Machine-learning estimates, not calculations

Compound	Functional	Remark	Work of separation [J/m²]
Pmmn Ag3Sn(001) on R-3m NaInSe2(01-12)	ML-estimated r2SCAN+rVV10	this method failed a lab check: work of separation	0.53
MoTe₂(001) [P2₁/m]/Cr(100) [Im3̄m]	ML-estimated r2SCAN+rVV10	-	1.35